Estimates, from a fitted model

For each compound: ML-estimated elastic modulus E [gigapascals]; ML-estimated thermal conductivity [W/(m K)]; ML-estimated volume per atom V₀ [Å³]; ML-estimated Debye temperature [kelvin]; ML-estimated enthalpy of formation [eV/atom]
Ti0.22Nb0.78C | 500 45.4 10.9 819 -0.80
TiCoSb0.42Sn0.58 | 160 7.6 17.2 371 -0.48
NdNiO0.05In0.95 | 80 9.2 21 231 -0.56
HfNbNTiLiC5 | 360 16.2 10.2 636 -0.69
ZnTi0.92Zr0.08Ni2Sb2 | 130 3.25 17.5 328 -0.52
ScMg2Cu9 | 120 56 13.8 324 -0.14
SrCu3Ti4Se12 | 72 0.74 21 245 -1.05
SmMn0.93Ge0.72O2.28 | 140 2.19 14.2 356 -2.56
Ta0.5Cr0.5C0.994 | 420 19.1 9.9 605 -0.38
As2SC | 21 5.6 22 176 0.31
Ba0.92Ni4Sb10.28Sn1.72 | 110 10.7 24 253 -0.31
Bi6Te2Se7 | 50 1.00 30 176 -0.26
Fe0.98Ni0.02 (space group Im-3m, No. 229) | 200 75 11.8 462 0.01